We used a machine-learned model to estimate what the named method would give for every value below; these are not calculations or measurements. Some random noise has been added.

For the nearest-neighbour configuration of Ca on the Si sublattice and substitutional Zr on the Si site in Si3N4, the binding energy (drop in energy from two distant neutral defects to one neutral pair) expected from ML-estimated HSE06 is 0.16 eV.
We consider a complex of the vanadium interstitial and Li on the Zn sublattice at nearest-neighbour separation in ZnS (F-43m), for which the ML-estimated HSE06 binding energy (drop in energy from two distant neutral defects to one neutral pair) is about 3.6 eV.
Based on ML-estimated HSE06, the neutral binding energy (referenced to the two isolated neutral defects, positive if pairing is favoured) for the nearest-neighbour configuration of Re at a site normally held by Ca and Se on the F sublattice in CaF2 is estimated at 5.84 eV.
What does ML-estimated HSE06 give for the pair binding energy of a complex of an empty N lattice site and the Cl_i defect at nearest-neighbour separation in AlN (P63mc) (remark: all defects neutral)? about 10.0 eV.
The ML-estimated HSE06 pair binding strength (energy by which the neutral pair lies below its separate neutral constituents) for one C atom in an interstitial position and Ru at an interstitial site side by side in Cu2O (Pn-3m) is 2.7 eV.
For the binding energy (cost of moving the two defects far apart, all species neutral) of bulk 2H-WSe2 with the Al_i defect sitting right next to P at a site normally held by Se, ML-estimated HSE06 yields about 1.8 eV.
Modelling interstitial Ru paired with Br on the Se sublattice at nearest-neighbour distance in ZnSe (F-43m) with ML-estimated HSE06, one finds that the binding energy (energy released when two neutral defects form a neutral pair) is 0.77 eV.
The ML-estimated HSE06 result for the pairing energy (isolated neutral defects minus neutral pair, positive if bound) of TiO2 (I41/amd) with the H interstitial sitting right next to Cl at an interstitial site is 3.4 eV.
ML-estimated HSE06 puts the binding energy for Mn at an interstitial site in the first coordination shell of Ga substituting for Zn in ZnTe (remark: all defects neutral) at 0.52 eV.
As for the W_Si substitutional defect as a nearest neighbour of an extra Au atom between lattice sites in HfSiO4 (I41/amd), the binding energy (neutral pair relative to its separate neutral parts, positive if bound) with ML-estimated HSE06 comes out at about 1.3 eV.
Turning to the Cl interstitial in the first coordination shell of an interstitial Nb atom in bulk 2H-MoS2, the ML-estimated HSE06 pair stabilization energy (energy saved by combining two neutral defects into a neutral complex) amounts to 2.10 eV.
